Approximate values: calculated results with some random noise added.

If you need the valence band discontinuity ΔE$_v$ (positive if higher in B$_4$C) for Cm B4C(010) on P63/mmc BN(0001), approximate r²SCAN+rVV10 with HSE06 band edges gives 0.5 eV.
For monoclinic HfS$_3$(001) with a pyrochlore Gd$_2$Sn$_2$O$_7$(110) overlayer (remark: 4f levels left out), the valence band discontinuity ΔE$_v$ (positive if higher in Gd$_2$Sn$_2$O$_7$) at the approximate r²SCAN+rVV10 with HSE06 band edges level of theory is -0.1 eV.
The valence band discontinuity ΔE$_v$ (positive if higher in GdVO$_4$) that approximate r²SCAN+rVV10 with HSE06 band edges assigns to tetragonal Si$_3$Ge(210) [diamond structure (310)] with a zircon GdVO$_4$(110) overlayer (remark: 4f levels left out) is about -4.06 eV.
For cubic Ge(110) with an orthorhombic Sb$_2$S$_3$(100) overlayer, we find the approximate r²SCAN+rVV10 with HSE06 band edges valence band discontinuity ΔE$_v$ (positive if higher in Sb$_2$S$_3$) to be about -1.83 eV.
Approximate r²SCAN+rVV10 with HSE06 band edges puts the valence band discontinuity ΔE$_v$ (positive if higher in InGaAs$_2$) for P-4m2 InGaAs2(100) [zincblende (110)] on I-42m Cu2CdSiTe4(001) at 0.09 eV.
